1. P-6m2 GaSe(0001) on P-3m1 PtTe2(0001): ML-r²SCAN+rVV10 (remark: this method failed a lab check) interface separation energy 0.30 J/m²
2. Mo on ZnS(001): ML-r²SCAN energy per unit interface area 1.40 J/m²
3. Ta10Mn3Pt8 (Pnnm), (120) surface: ML-r²SCAN work function 4.42 eV
4. tetragonal O4SnTh (I4_1/a, #88): ML-GW (G0W0@r²SCAN) estimated VBM–CBM gap 5.23 eV
5. tetragonal Gd3N6V2 (I4/mmm, #139): ML-GGA-PBEsol bulk elastic modulus 192 GPa
6. amorphous SiO2/HfO2 gate stack with 50% Tm–50% P oxide dipole layer: ML-r²SCAN (remark: a learned potential made the glass; this method failed a lab check; the HfO2 is largely crystalline) threshold voltage shift -0.270 V
7. GaAs/a-Si0.6Ca0.4O1.6 interface: ML-r²SCAN with hybrid band edges (remark: a learned potential made the glass; this method failed a lab check) CBO (Si0.6Ca0.4O1.6 relative to GaAs) 2.98 eV
8. interface of CaTiO3 with PbTi0.5Ge0.5O3, coherently strained to (001)-oriented LaScO3: an ML model of a dielectric-dependent hybrid + spin-orbit coupling (remark: this method failed a lab check) CBO (PbTi0.5Ge0.5O3 relative to CaTiO3) 0.25 eV
9. monoclinic Ca2CoO6Te (P2_1/m, #11), 300 K: ML-r²SCAN+U κL (isotopically pure) 4.4 W/m·K
10. (101)-oriented orthorhombic IrTa6W5 surface (Immm, #71): ML-r²SCAN+rVV10 work function 4.14 eV
11. ZrSi deposited on CdTe(001): ML-r²SCAN energy per unit interface area 0.62 J/m²
12. LiRa3Ti5Ta3O21 (Cmc21), (101) surface: ML-r²SCAN surface energy 1.04 J/m²
13. tetragonal O4TiZn2 (I4/mmm, #139), interstitial Ti: ML-HSE06 (remark: further charges may be stable) acceptor ionization energy (−1/0) 3.17 eV
14. monoclinic I2O6Sr (P2_1/c, #14): ML-r²SCAN+rVV10 bulk elastic modulus 36.2 GPa
15. trigonal F6NaRhSr (P-31c, #163): ML-r²SCAN effective mass (holes) 33 m_0
16. Ba3Al4 (Cmcm): ML-r²SCAN modulus of rigidity 16.0 GPa